Estimates, from a fitted model

For each compound: ML-estimated band gap [eV]; ML-estimated melting temperature [K]; ML-estimated Debye temperature [K]; ML-estimated Young's modulus [GPa]; ML-estimated bulk modulus K [gigapascals]
Ta11Cu5Se6O24 1.66 1732 330 146 157
SnSe0.98S0.02 0.88 1044 190 45.7 33.0
Al0.56In0.03B0.082Ga0.328N 4.50 2045 760 294 204
CoSi3P2.4As0.6 1.34 1385 580 207 115
Hg2Zn0.99Cu0.01O3 2.17 993 180 53 67
Na9CeTe6 1.94 1121 200 30.7 23.5
CuSn0.11In0.89Te2 0.97 993 190 49.7 41.3
Fe2Hf2O7 2.05 2036 480 235 193
Te0.6C24.4H19O2 1.93 492 250 11.8 9.8
LiLa3Dy3V9O32 3.19 1589 380 96 99
Rb3.2Mg2Ag0.8Se5 2.37 998 170 27.3 23.0
Ba0.08Ca0.92Pd3O4 0.24 1735 400 154 190
YAg3S2.97Te0.03 1.77 1301 210 54 61
Dy0.4Sc1.6Se3 1.13 1753 280 86 65
Ba3TmAl7Cd2Te17 1.88 1256 170 37.7 26.1
Sn0.8Te0.2Cl2 3.05 507 150 20.3 18.9
KAg3O2 1.75 912 170 30.8 38.8
Y2NiCuO6 1.09 1686 460 168 162
BaFe2Si2O8 2.73 1649 430 104 80
AgAsSe0.1SO0.9 2.24 767 200 35.6 31.6
tetragonal YOBr [P4/nmm, #129] 5.76 1635 270 67 44.3
HfLaPd0.06Pt1.94Sb2 0.38 1855 240 133 131
CeMg3P3 0.89 1667 390 95 61
CaSnS1.6Te0.4 1.30 1269 250 59 44.8